# Neural-network predictions for possibly hypothetical materials

* YInAg4Sb6 (010) (space group Pc): ML-r2SCAN+rVV10 surface formation energy 0.7 J m⁻²
* tetragonal W5Si3 (110) deposited on hexagonal AgCoO2 (0001): ML-r2SCAN+rVV10 with HSE06 band edges (remark: this method failed a lab check) n-type SBH 1.4 eV
* Ba0.5Pb0.5ZrO3/Ba0.5Pb0.5TiO3 on BaTiO3(001): an ML model of a dielectric-dependent hybrid + spin-orbit coupling (remark: this method failed a lab check) VBM of Ba0.5Pb0.5ZrO3 relative to Ba0.5Pb0.5TiO3 -0.1 eV
* Ca3U2O9 (space group C2/c), O-site F: ML-HSE06 (remark: further charges may be stable) charge-state transition level (+/0) referenced to the VBM 2.4 eV
* SrTiTeO6 (space group P-31c): ML-r2SCAN (remark: without LO-TO splitting) maximum zone-center phonon frequency (no LO-TO splitting) 715 cm^-1
* 61.1ZrO2-12.6Y2O3-19.2HfO2-7.2Al2O3 glass (mol%): ML-r2SCAN (remark: a learned potential made the glass) low-frequency dielectric constant 21
* amorphous Si54Mg46 oxynitride with 32% N: ML-r2SCAN with HSE06's shift (remark: a learned potential made the glass; this method failed a lab check) estimated Tauc band gap 5.0 eV
* LaAlAs2 (space group I-42d): ML-r2SCAN+rVV10 orientation-averaged linear expansion coefficient α(300 K) 10 ×10⁻⁶ K⁻¹
* bilayer GaGeS: ML-r2SCAN+rVV10 (remark: this method failed a lab check) ideal work of separation 0.25 J m⁻²
* MoO2(MnO3) (space group Cc): ML-r2SCAN effective mass (holes) 4 m_e
* cubic CoGa (110) deposited on rhombohedral KSmS2 (10-14): ML-r2SCAN+rVV10 with HSE06 band edges (remark: this method failed a lab check; 4f levels left out) n-type SBH 0.9 eV
* NdIn3N4 (space group P-62c): ML-r2SCAN+rVV10 bulk elastic modulus 135 GPa